# Properties predicted by machine learning for possibly hypothetical materials

Crystal; Functional; Remark; n-type SBH [eV]
Bi2Ru2O7(111)/HfS2(0001) interface; ML-r2SCAN+rVV10 with HSE06 band edges; this method failed a lab check; 0.2
Ta(110)/YCuS2(101) interface, coincidence cell 4; ML-r2SCAN+rVV10 with HSE06 band edges; this method failed a lab check; 0.7